Machine-learning estimates (not calculations)

compound & symmetry & case & theory & percentage contribution of four-phonon processes to the scattering of heat-carrying phonons \\
\hline
Bi$_{2}$ScGaO$_{6}$ & #14 & at 300 kelvin & ML-r²SCAN & 16.2 \\
Pb$_{2}$PdCl$_{6}$ & #14 & at 300 kelvin & ML-r²SCAN+rVV10 & 14.4 \\
Sn2PtCl6 & P21/c & at 300 K & ML-r²SCAN+rVV10 & 17.1 \\
Cr$_{4}$CuO$_{6}$ & #167 & at 300 kelvin & ML-r²SCAN+U & 10.4 \\
Ca$_{2}$ZnO$_{3}$ & #9 & at 300 kelvin & ML-r²SCAN & 6.3 \\
WSSe & #164 & at 300 kelvin & ML-r²SCAN+rVV10 & 3.05 \\
LaPO$_{4}$ (lanthanum(III) phosphate) & #88 & at 300 kelvin & ML-r²SCAN & 5.58 \\
Hf(VO$_{4}$)F & #12 & at 300 kelvin & ML-r²SCAN & 20.4 \\
Hf$_{3}$O$_{3}$N$_{2}$ & #63 & at 300 kelvin & ML-r²SCAN & 4.83 \\
NdSc3(BO3)4 & R32 & at 300 K & ML-r²SCAN & 22.2 \\
La$_{3}$BeAlS$_{7}$ & #173 & at 300 kelvin & ML-r²SCAN & 4.50 \\
Y2MgHfO6 & R3 & at 300 K & ML-r²SCAN & 3.85 \\
Ca2ZrTe4 & Pbam & at 300 K & ML-r²SCAN+rVV10 & 13.7 \\
Co$_{2}$SiSn$_{7}$Te$_{3}$O$_{24}$ & #15 & at 300 kelvin & ML-r²SCAN & 5.33 \\
Ba$_{2}$MnSnO$_{6}$ & #166 & at 300 kelvin & ML-r²SCAN+U & 8.0 \\
Sr2SnVO6 & P21/c & at 300 K & ML-r²SCAN+U & 8.1 \\
HfZn4Bi8Pb3O24 & R3 & at 300 K & ML-r²SCAN & 15.2 \\
BaSi2O5 & P-1 & at 300 K & ML-r²SCAN & 14.6 \\
SiSb$_{5}$O$_{12}$ & #166 & at 300 kelvin & ML-r²SCAN & 7.3 \\
CoTiTa$_{3}$O$_{10}$ & #102 & at 300 kelvin & ML-r²SCAN & 9.6 \\
ScGaCO & #166 & at 300 kelvin & ML-r²SCAN & 4.73 \\
Be4Al4TeSe6S3 & Cmmm & at 300 K & ML-r²SCAN+rVV10 & 5.8 \\
TaF$_{4}$ (tantalum(IV) fluoride) & #43 & at 300 kelvin & ML-r²SCAN & 21.3 \\
BaMnCr$_{2}$O$_{6}$ & #146 & at 300 kelvin & ML-r²SCAN+U & 3.51 \\
WMoSe3O & P3m1 & at 300 K & ML-r²SCAN+rVV10 & 2.89 \\
Fr3Cs21Si16P32 & Pmn21 & at 300 K & ML-r²SCAN+rVV10 & 12.0 \\
Gd3TiO7 & P1 & at 300 K & ML-r²SCAN+U & 7.8 \\
CaP (calcium monophosphide) & #189 & at 300 kelvin & ML-r²SCAN+rVV10 & 5.06 \\
CdSnF$_{6}$ & #148 & at 300 kelvin & ML-r²SCAN & 26.0 \\
NaAg$_{2}$FeV$_{2}$O$_{8}$ & #147 & at 300 kelvin & ML-r²SCAN+U & 22.5 \\
ordered K$_{1.5}$Rb$_{1.5}$CeY$_{3}$Se$_{8}$ & #4 & at 300 kelvin & ML-r²SCAN+rVV10 & 7.9 \\
Li$_{2}$Au$_{2}$S$_{5}$ & #63 & at 300 kelvin & ML-r²SCAN & 15.1 \\